Machine-learned estimates follow: all values approximate what the named method would give, and none is a calculation or measurement. Some random noise has been added.

With exchange and correlation described by ML-HSE06, the binding energy (positive if they attract) (between neutral defects) for the H_O-Nb_Ga associate in monoclinic Ga2O3 is 0.6 eV.
In the case of Pt on Si's site next to interstitial Ru in ZrSiO4 (I41/amd), the binding energy E_b for neutral pair from neutral constituents (> 0 is attractive) from ML-HSE06 is 5.06 eV.
We consider the P–Ru complex (P(O)–Ru(Al)) in theta-aluminum oxide, for which the ML-HSE06 binding energy (positive if they attract) (between neutral defects) is 1.2 eV.
We report the ML-HSE06 E<sub>bind</sub> (neutral defects, positive means attraction) for interstitial Au next to interstitial S in α-quartz SiO2 (P3221) as 1.6 eV.
Estimated Eb (positive = bound) for neutral defects for the antimony-silicon pair (Sb_O–Si_O) in ceria (CeO2) (ML-HSE06): about -0.7 eV.
With exchange and correlation described by ML-HSE06, the E_bind (positive = bound) for neutral pair from neutral constituents for the Sr-Al pair (Sr_Ga–Alᵢ) in CuAu-I ordered In₀.₅Ga₀.₅As (#115, long-range-ordered alloy) is 1.5 eV.
The ML-HSE06 number for the binding energy (positive if they attract) (between neutral defects) of the calcium-selenium pair (Ca_Ga–Se_As) in gallium(III) arsenide is 2.01 eV.
With exchange and correlation described by ML-HSE06, the binding energy (neutral pair from neutral constituents, energy cost of separating the pair) for a defect pair of a Na atom occupying a Ce lattice site and a Pd atom occupying a Ce lattice site in ceria (CeO2) (Fm-3m) is -0.41 eV.
At the ML-HSE06 level, the Eb (neutral pair from neutral constituents, positive means attraction) for interstitial Pt next to interstitial Pt in theta-Al2O3 (C2/m) is 1.6 eV.
The ML-HSE06 value of the association energy (energy released on pairing) for neutral pair from neutral constituents for the Sn–Al complex (Sn_Al–Al_i) in B3 aluminium arsenide is -0.2 eV.
ML-HSE06 puts the binding energy (positive if they attract) (between neutral defects) for interstitial Mn next to interstitial Nb in h-BN (P63/mmc) at 1.95 eV.
As for the complex formed by Pt incorporated on the Si sublattice and a Sc interstitial in sinoite (Si2N2O), the pairing energy (energy cost of separating the pair) for neutral defects with ML-HSE06 comes out at 6.8 eV.
ML-HSE06 predicts the E_bind (positive = bound) for neutral defects for a vacancy of O next to Ag on Ge's site in rutile GeO2 (P42/mnm) to be about 4.3 eV.
For a system consisting of the complex formed by As at the O position and the Pt interstitial in tetragonal SnO, the ML-HSE06 binding energy (positive if they attract) (between neutral defects) is 1.27 eV.
At the ML-HSE06 level, the binding energy of the complex (positive if bound) for neutral pair from neutral constituents for the aluminum-scandium pair (Al_i–Sc_i) in ceria (CeO2) (Fm-3m, cubic) is 0.63 eV.
For the Liᵢ–Si_Sn pair in rutile tin dioxide (P4₂/mnm), the ML-HSE06 E_bind (neutral defects, > 0 is attractive) is 0.76 eV.
When the Cr_{i}–B_{i} pair in rutile SnO2 is treated with ML-HSE06, the binding energy (positive if they attract) (between neutral defects) is -0.8 eV.
